Surrogate-model predictions

surrogate r2SCAN+rVV10 run on film of P4₂/mnm IrO₂(100) on Fm3̄m Ni(110) finished: ideal work of separation = 3.09 J/m2
surrogate r2SCAN+rVV10 run on film of Fm3̄m La(111) on Pm3̄m PrMg(111) finished: ideal work of separation = 1.72 J/m2
surrogate r2SCAN+rVV10 run on film of Pnma TiB(001) on P4/mmm Ba₂Nb₅O₉(001) finished: ideal work of separation = 3.5 J/m2
surrogate r2SCAN+rVV10 run on K(110) on HfGeO4(112) (scheelite structure) (remark: this method failed a lab check: a work of adhesion's change between two substrates) finished: ideal work of separation = 1.37 J/m2
surrogate r2SCAN+rVV10 run on Im-3m Cr(100) on Pnnm In4Se3(010) (remark: this method failed a lab check: work of separation) finished: ideal work of separation = 1.16 J/m2
surrogate r2SCAN+rVV10 run on Ta-terminated Ta₂B(001) (CuAl2 type) covered by Al(001) (remark: this method has passed no lab check, and failed one on pairs that react) finished: ideal work of separation = 3.73 J/m2
surrogate r2SCAN+rVV10 run on film of Fm3̄m Ir(100) on I4/mmm WSi₂(001) finished: ideal work of separation = 5.36 J/m2
surrogate r2SCAN+rVV10 run on film of P4/mmm CuAu(001) on R3̄c IrF₃(011̄2) (remark: this method failed a lab check: work of separation) finished: ideal work of separation = 2.07 J/m2
surrogate r2SCAN+rVV10 run on P63/mmc Sr(0001) on Fm-3m TaN(100) finished: ideal work of separation = 1.19 J/m2
surrogate r2SCAN+rVV10 run on film of Fm3̄m Co₂FeAl(100) on I4/mmm CaO₂(001) (remark: this method failed a lab check: work of separation) finished: ideal work of separation = 5.28 J/m2
surrogate r2SCAN+rVV10 run on film of I4̄ Zr₃Te(100) on Pnma Pd₃B(001) finished: ideal work of separation = 3.26 J/m2
surrogate r2SCAN+rVV10 run on film of Pm3̄m YPd₃(100) on F4̄3m NdPdBi(110) (remark: this method failed a lab check: work of separation) finished: ideal work of separation = 2.63 J/m2
surrogate r2SCAN+rVV10 run on film of I4₁md NbP(103) on C2/m Nb₂Se(100) finished: ideal work of separation = 2.01 J/m2
surrogate r2SCAN+rVV10 run on film of Im3̄m Li(100) on R3̄ ZnTiO₃(101̄4) (remark: this method failed a lab check: work of separation) finished: ideal work of separation = 1.7 J/m2
surrogate r2SCAN+rVV10 run on film of Fd3̄m ZrW₂(111) on P6/mmm NbAu₂(101̄0) finished: ideal work of separation = 5.72 J/m2
surrogate r2SCAN+rVV10 run on film of Pmmn Cu₃Al(001) on Fm3̄m Ar(111) (remark: this method failed a lab check: work of separation) finished: ideal work of separation = 0.19 J/m2